Task: estimate the ML-r²SCAN+rVV10 result for Sr$_{3}$La$_{2}$O$_{5}$Br$_{2}$ [I4/mmm].
Answer: hole mass (in the ab plane) 1.5 m_e

Q: What does ML-r²SCAN+U give for ScVWO$_{6}$ [P-31c]?
A: The hole mass (in the ab plane) is 7 m_e.

Task: estimate the ML-r²SCAN+U result for Rb$_{2}$MnU$_{3}$O$_{12}$ [R-3m].
Answer: hole mass (in the ab plane) 4 m_e

Task: estimate the ML-r²SCAN result for AlSc(PO4)2 [P-3m1].
Answer: hole mass (in the ab plane) 2.1 m_e

Task: estimate the ML-r²SCAN+rVV10 result for MnHf$_{2}$S$_{6}$ [P-3m1].
Answer: hole mass (in the ab plane) 1.2 m_e

Task: estimate the ML-r²SCAN result for Ca$_{3}$TeO$_{6}$ [R-3].
Answer: hole mass (in the ab plane) 4 m_e

Q: What does ML-r²SCAN give for Ba3MnIrO6 [R-3c]?
A: The hole mass (in the ab plane) is 9 m_e.

Task: estimate the ML-r²SCAN+U result for TlPW$_{2}$O$_{8}$ [P-3m1].
Answer: hole mass (in the ab plane) 4 m_e

Task: estimate the ML-r²SCAN+rVV10 result for RbKS [P4/nmm].
Answer: hole mass (in the ab plane) 2.8 m_e

Task: estimate the ML-r²SCAN+rVV10 result for Sr$_{2}$LaPaTe$_{6}$ [R3].
Answer: hole mass (in the ab plane) 3.0 m_e

Task: estimate the ML-r²SCAN result for BaLa$_{2}$CoTe$_{5}$ [I4/mcm].
Answer: hole mass (in the ab plane) 0.7 m_e

Q: What does ML-r²SCAN+rVV10 give for Rb$_{2}$K$_{2}$BeP$_{2}$ [R-3m]?
A: The hole mass (in the ab plane) is 3.0 m_e.

Task: estimate the ML-r²SCAN result for Na$_{5}$P$_{4}$Si$_{4}$O$_{16}$F [I-4].
Answer: hole mass (in the ab plane) 18 m_e

Q: What does ML-r²SCAN give for Bi2CdO6 [P42/mnm]?
A: The hole mass (in the ab plane) is 2.7 m_e.

Task: estimate the ML-r²SCAN+U result for LaNp6Tl3V2O24 [P-3m1].
Answer: hole mass (in the ab plane) 9 m_e

Task: estimate the ML-r²SCAN+rVV10 result for FrLuTe$_{2}$ [R-3m].
Answer: hole mass (in the ab plane) 0.4 m_e

Q: What does ML-r²SCAN give for Na2BeSnSe4 [I-4]?
A: The hole mass (in the ab plane) is 1.1 m_e.

Task: estimate the ML-r²SCAN result for NaMg$_{2}$AlS$_{4}$ [I-4].
Answer: hole mass (in the ab plane) 3 m_e

Q: What does ML-r²SCAN give for SrZnGa$_{2}$S$_{5}$ [R-3m]?
A: The hole mass (in the ab plane) is 0.7 m_e.

Q: What does ML-r²SCAN give for CaGeV$_{2}$O$_{8}$ [P-3m1]?
A: The hole mass (in the ab plane) is 1.5 m_e.

Q: What does ML-r²SCAN+rVV10 give for Cs$_{6}$PbBr$_{8}$ [R-3]?
A: The hole mass (in the ab plane) is 13 m_e.

Task: estimate the ML-r²SCAN+rVV10 result for Rb$_{2}$OsCl$_{4}$F$_{2}$ [I4/mmm].
Answer: hole mass (in the ab plane) 2.6 m_e

Task: estimate the ML-r²SCAN+rVV10 result for HfTe$_{2}$O$_{8}$ [P-3m1].
Answer: hole mass (in the ab plane) 6 m_e

Task: estimate the ML-r²SCAN+rVV10 result for K$_{3}$AsSeS$_{3}$ [R3c].
Answer: hole mass (in the ab plane) 3 m_e